Si5Ag3Sn2BAsN6 (#217) by ML-r²SCAN => r2SCAN-calculated ε_inf 10.0